## tetragonal Sn₆Ag₃SrBa₂P₃ [#107]
ML-r2SCAN, from the Fermi surface results
average plasma frequency ω_p: 3.70 eV

## non-crystalline GaON (44.4 at.% Ga, 33.3 at.% O and 22.2 at.% N)
an ML model of a learned potential results
volumetric mass density: 4.44 g/cc

## monoclinic sodium lithium aluminum fluoride (NaLiAlF₅) [#15]
ML-r²SCAN results
predicted E_g: 7.71 eV

## rhombohedral Al₇Lu₁₆Si₂₄Te [#166]
ML-r²SCAN results
B_0: 91 GPa

## Ba5Sr4CaAg2 [P-1]
ML-HSE06 results
predicted E_g: 0.00 eV

## orthorhombic Si₁₆TlPbC₈Te₆ [#38]
ML-PBEsol results
enthalpy of formation: -0.16 eV atom⁻¹

## InAs/InAs0.8125Sb0.1875 on In0.5Ga0.5P0.5Sb0.5(001)
ML-HSE06 + spin-orbit coupling results
remark: this method failed a lab check
ΔE_c (second layer relative to the first layer): 0.04 eV

## cubic Zn₈Te₇S [#216]
ML-r2SCAN+rVV10 results
enthalpy of formation: -0.56 eV atom⁻¹